- In₀.₃₇₅Al₀.₆₂₅As₀.₆₂₅P₀.₃₇₅/ZnTe heterostructure (substrate: AlAs(001)): ML-HSE06 + spin-orbit coupling (remark: this method failed a lab check) conduction band lineup (ZnTe measured from In₀.₃₇₅Al₀.₆₂₅As₀.₆₂₅P₀.₃₇₅) 0.4 eV
- NiSbO₄ (space group P6̄m2, no. 187): ML-r2SCAN+U B0 155 GPa
- glassy hafnium aluminum zirconium titanium oxynitride (Al/(Hf+Al+Zr+Ti) = 0.33, Zr/(Hf+Al+Zr+Ti) = 0.05, Ti/(Hf+Al+Zr+Ti) = 0.04, N/(N+O) = 0.5): ML-r2SCAN+rVV10 (remark: a learned potential made the glass) ΔE_form -2.5 eV per atom
- chalcopyrite CuBTe₂: ML-r2SCAN high-frequency dielectric constant 11
- double perovskite Sr₂YSbO₆, Se at the Sb position: ML-HSE06 (remark: further charges may be stable) (+1/0) charge transition level above the VBM 3.1 eV
- bilayer Nb₃SBr₇: ML-r2SCAN+rVV10 (remark: this method failed a lab check) reversible work of separation per unit interface area 0.25 J/m2
- Zr₆NbCu₂N₃O₁₂ (space group R3m, no. 160): ML-GW (G₀W₀@r2SCAN) predicted band-gap energy 1.8 eV
- ZrC/AlGaSb₂(110): ML-r2SCAN interface energy 0.7 J/m2
- Sr7Au2Mg2 (space group Cmmm): ML-r2SCAN ΔHf -0.3 eV per atom
- Sc₃Rh₄P₄ (space group Immm, no. 71), (103) surface: ML-r2SCAN surface energy γ 1.4 J/m2
- tetragonal Cu₂WS₄(001) on a tetragonal Cu₂ZnSnS₄(100) substrate: ML-r2SCAN+rVV10 with HSE06 band edges valence band lineup (Cu₂WS₄ measured from Cu₂ZnSnS₄) 0.1 eV
- amorphous B0.6Si0.4O1.03N0.44 on GaN: ML-r2SCAN with hybrid band edges (remark: a learned potential made the glass; this method failed a lab check) conduction band lineup (B₀.₆Si₀.₄O₁.₀₃N₀.₄₄ measured from GaN) 4.1 eV